Surrogate-model predictions for materials that may not exist:

According to ML-r2SCAN+rVV10 with HSE06 band edges, the LaOBr(001)/Os(0001) interface has an electron barrier of 1.7 eV.
At the ML-r2SCAN meta-GGA level, a-SiO₂/a-HfO₂ (oxide layer: 75% Cs + 25% Pb) (remark: a learned potential made the glass; this method failed a lab check; the HfO2 is largely crystalline) shows a threshold shift of -1.96 V.
According to ML-r2SCAN+U, the (0 0 1) surface plane of SrCa₃Mn₈O₁₆ (strontium calcium manganese oxide) [P2₁/m] (from the bulk band edges) has an ionization potential of 5.2 eV.
At the ML-r2SCAN meta-GGA level, Ga₃Cs₂H₅O₅ [P2₁] shows an electronic permittivity by r2SCAN of 2.8.
According to ML-r2SCAN+rVV10, IrAg₂In intermetallic [Fm-3m] has a shear modulus of 35 GPa.
At the ML-r2SCAN meta-GGA level, the (2 2 1) surface plane of TiAl₃ (titanium trialuminide) [Pm-3m] shows a work function of 4.3 eV.
According to ML-r2SCAN meta-GGA, HfSn₂O₆ (hafnium tin oxide) [P6] has an electronic permittivity of 4.1.
At the ML-r2SCAN meta-GGA level, Na4Li3P9SeO29 [Cmc21] shows a mean electron mass of 12 electron masses.
At the ML-r2SCAN+rVV10 with HSE06 band edges level, an indium vacancy (VIn) in AlInGe₂Se₂ [R3m] (remark: further charges may be stable) shows a transition level above valence band (0/-1) of 0.1 eV.
At the ML-r2SCAN meta-GGA level, Ti₃Ni₄Sb₄ (titanium nickel antimonide) [I-42m] shows a bulk modulus of 125 GPa.
According to ML-r2SCAN with hybrid band edges, amorphous Si0.5Y0.5O1.5N0.17 on monolayer MoSe2 (remark: a learned potential made the glass; this method failed a lab check) has an electron barrier of 2.5 eV.
At the ML-r2SCAN meta-GGA level, Nb₆C₂O [P312] shows a bulk modulus of 243 GPa.
At the ML-r2SCAN with hybrid band edges level, amorphous P2O5 on 3C-SiC (remark: a learned potential made the glass; this method failed a lab check) shows an electron barrier of 3.8 eV.
According to ML-r2SCAN meta-GGA, a-SiO₂/a-HfO₂ (oxide layer: 75% V + 25% Zr) (remark: a learned potential made the glass; this method failed a lab check; the HfO2 is largely crystalline) has a threshold shift of -0.19 V.
According to ML-r2SCAN meta-GGA, non-crystalline SiO₂-MgO-TiO₂ (molar ratio 70:16:14) (remark: a learned potential made the glass) has a formation energy of -2.9 eV/atom.
According to an ML model of the study of adsorption in HSE06+D4 (starting from r2SCAN+rVV10's structures), the (1 0 0) surface plane of Cd₂V₂O₇ (cadmium pyrovanadate) [C2/m] has an adsorption energy of CO by HSE06+D4 of -0.3 eV.
At the ML-r2SCAN+rVV10 with HSE06 band edges level, cubic PbS(111) on orthorhombic ScAlO₃(110) shows a valence offset (film less substrate) of 3.3 eV.
At the ML-r2SCAN+rVV10 level, In₄Te₃S [P6₃mc] (remark: without LO-TO splitting) shows a top optical phonon of 273 cm⁻¹.
At the ML-DD-RSH-CAM level, manganese incorporated on the gallium sublattice (MnGa) in Ag₂GaAlTe₄ (silver gallium aluminum telluride) [I-4] (remark: further charges may be stable) shows a transition level above valence band (0/-1) of 0.1 eV.
At the ML-HSE06 + spin-orbit coupling level, the Zn₀.₆₂₅Mg₀.₃₇₅S₀.₈₇₅Se₀.₁₂₅/GaAs₀.₅₆₂₅P₀.₄₃₇₅ heterojunction, strained to In₀.₄₃₇₅Ga₀.₅₆₂₅P (001) (remark: this method failed a lab check) shows an electron barrier from the first layer into the second of 0.0 eV.
At the ML-HSE06 hybrid DFT level, cadmium incorporated on the silver sublattice (CdAg) in AgSrAsO₄ [Cmcm] (remark: further charges may be stable) shows a transition level above valence band (+1/0) of 3.0 eV.
According to ML-r2SCAN+rVV10 with HSE06 band edges, Pnma HfSi(210) on Fm-3m CeO2(111) (remark: this method failed a lab check) has an electron barrier of 0.8 eV.
According to ML-r2SCAN meta-GGA, CrW₂O₆ (chromium tungsten oxide) [P4₂/mnm] has an estimated band gap of 0.0 eV.
According to ML-r2SCAN meta-GGA, Ra₄SiSe₂ [C2/m] has an estimated band gap of 0.0 eV.